FeSb3O6 (Ia-3), (110) surface
functional: ML-r²SCAN
surface energy per unit area: 0.23 J/m2

Na2VBr3F (Immm)
functional: ML-r²SCAN+U+rVV10
m_h*: 14.4 m_0

Mo6ZrS8(101) (P-1), from the bulk band edges
functional: ML-r²SCAN
E_vac − E_VBM: 5.17 eV

interface of HgxCd1−xS (x = 0.5) with In0.8125Ga0.1875As0.5P0.5 grown on InP(001)
functional: ML-HSE06+SOC
remark: this method failed a lab check
VBO (first layer relative to the second layer): -0.69 eV

amorphous aluminum silicon zirconium oxide (Si/(Al+Si+Zr) = 0.42, Zr/(Al+Si+Zr) = 0.09)
functional: ML-r²SCAN+rVV10
remark: a learned potential made the glass
mass density: 2.93 g/cc

In3Y2 (Cmcm)
functional: ML-r²SCAN
ħω_p: 3.32 eV

Co6Zn3ZrHf2 (P6mm)
functional: ML-r²SCAN
ħω_p: 2.21 eV

Sn5Pt5Nb4 (I-4)
functional: ML-r²SCAN
formation energy from the elements: -0.62 eV/atom

a-Zr0.9Ti0.1O2/4H-SiC interface
functional: ML-r²SCAN with hybrid band edges
remark: a learned potential made the glass; this method failed a lab check
CBO (insulator relative to the semiconductor): 0.15 eV

BaSrV3Sb2O12 (P-1)
functional: ML-HSE
formation energy from the elements: -2.35 eV/atom

amorphous hafnium tantalum lanthanum silicon oxide (Ta/(Hf+Ta+La+Si) = 0.12, La/(Hf+Ta+La+Si) = 0.1, Si/(Hf+Ta+La+Si) = 0.06)
functional: ML-r²SCAN+rVV10
remark: a learned potential made the glass
Young's modulus of elasticity: 128 GPa

Co6Mn4LiH6 (Fd-3m)
functional: ML-r²SCAN
bulk modulus B: 144 GPa